| crystal | functional | remark | formation energy per atom [eV/atom] |
|---|---|---|---|
| NiCoB amorphous alloy (atomic ratio Ni:Co:B = 63:25:12) | ML-r²SCAN | a learned potential made the glass | 0.05 |
| a-Ta22.7Hf5Zr1.8O70.5 | ML-r2SCAN+rVV10 | a learned potential made the glass | -3.16 |
| a-Zn25.8W12.1O62.1 | ML-r2SCAN+rVV10 | a learned potential made the glass | -1.91 |
| a-AlTeS (atomic ratio Al:Te:S = 63:19:18) | ML-r2SCAN+rVV10 | a learned potential made the glass | -0.39 |
| a-AsSbSe (atomic ratio As:Sb:Se = 43:31:26) | ML-r2SCAN+rVV10 | a learned potential made the glass | 0.02 |
| amorphous Pb39P44Te17 | ML-r2SCAN+rVV10 | a learned potential made the glass | -0.08 |
| amorphous Pb49B33Zr18 | ML-r²SCAN | a learned potential made the glass | -0.08 |
| amorphous Ti79Al18Zr3 oxide | ML-r2SCAN+rVV10 | a learned potential made the glass | -3.30 |
| amorphous Cu33Te25Ga25Fe17 | ML-r²SCAN | a learned potential made the glass | 0.04 |
| a-B28.9P5.9Na4.7O60.5 | ML-r2SCAN+rVV10 | a learned potential made the glass | -2.48 |
| a-In33.3Zn4.4W2O60.3 | ML-r2SCAN+rVV10 | a learned potential made the glass | -1.79 |
| a-Sn19.8Si5.4Ga5.4Zn5.4O64 | ML-r2SCAN+rVV10 | a learned potential made the glass | -1.94 |
| amorphous Hf47Sc44La9 oxide | ML-r2SCAN+rVV10 | a learned potential made the glass | -3.77 |
| a-Ta22.7Ti6.8O70.5 | ML-r2SCAN+rVV10 | a learned potential made the glass | -3.08 |
| amorphous Co53Ba33B14 oxide | ML-r2SCAN+rVV10 | a learned potential made the glass | -2.30 |
| a-Y25.8Mg12.1Hf3.8O58.3 | ML-r2SCAN+rVV10 | a learned potential made the glass | -3.56 |
| a-GeTeSe (atomic ratio Ge:Te:Se = 23:36:41) | ML-r2SCAN+rVV10 | a learned potential made the glass | -0.07 |
| amorphous W40Y27Zr20Al13 | ML-r²SCAN | a learned potential made the glass | 0.20 |
| amorphous W67N33 at 2.448 g/cm³ | ML-r2SCAN+rVV10 | a learned potential made the glass | 0.17 |
| amorphous Si74Al18B5Ti3 oxide | ML-r2SCAN+rVV10 | a learned potential made the glass | -2.97 |
| a-GeSbTeSe (atomic ratio Ge:Sb:Te:Se = 23:6:41:30) | ML-r2SCAN+rVV10 | a learned potential made the glass | -0.05 |
| a-B30.1Ta7.1O62.8 | ML-r2SCAN+rVV10 | a learned potential made the glass | -2.63 |
| a-LaGeTeS (atomic ratio La:Ge:Te:S = 3:5:55:37) | ML-r2SCAN+rVV10 | a learned potential made the glass | 0.00 |
| a-Si22.5Al15.7O48.2N13.6 | ML-r2SCAN+rVV10 | a learned potential made the glass | -2.57 |